Estimates, from a fitted model

Columns: ML-estimated bandgap [eV]; ML-estimated Knoop hardness [GPa]; ML-estimated thermal conductivity [W/(m K)]; ML-estimated melting point T_m [kelvins]
P21/c Pr2TiZnO6: 3.3, 9.2, 2.5, 2000
GeNF: 4.2, 9.7, 15, 1200
InCrS₃: 1.2, 3.57, 2.0, 1400
ScV₂BiO₈: 2.5, 5.7, 2.1, 1500
dipotassium diselenide: 1.7, 0.69, 1.1, 880
Zn₀.₈Mg₀.₂Ga₂Se₄: 2.5, 3.04, 2.8, 1400
Mg₀.₀₆Ga₁.₉₄O₃: 5.1, 13.2, 10, 1900
sodium tetrachlorobismuthate: 3.5, 0.468, 0.54, 640
SrMnGeSe₄: 2.0, 2.05, 1.1, 1200
Cs₂SnF₄Br₂: 4.0, 0.90, 0.8, 770
tetragonal CuGaSTe (No. 122): 1.8, 3.54, 3.6, 1200
BiSCl₀.₀₇I₀.₉₃: 1.6, 0.74, 0.69, 820
AgDySe₂: 1.8, 1.45, 0.9, 1400
I4/m Ca2GaNbO6: 3.9, 9.7, 3.3, 2100
CeInS1.6Se0.4O: 1.4, 3.68, 1.3, 1600
CsTb₁.₈Bi₀.₂Ag₃Se₅: 1.5, 1.44, 0.37, 1300
AsHg₃SbSe₃: 1.1, 0.93, 0.43, 670
ZrCaS₂.₈O₀.₂: 2.2, 3.56, 1.5, 1600
KEuSnS4: 1.5, 1.74, 1.3, 1100
BaGeS3: 3.1, 2.16, 1.1, 1200
Cu₀.₆₅Ga₀.₂₄₆Al₀.₃₆₉Ge₀.₃₇₅S₂: 2.4, 4.53, 1.6, 1200
CsPrZnSe3: 2.5, 1.70, 0.79, 1400
NaSc(IrO₃)₂: 0.35, 10.4, 4.5, 1500
Rb₂FeSe₂: 1.7, 1.01, 1.1, 1100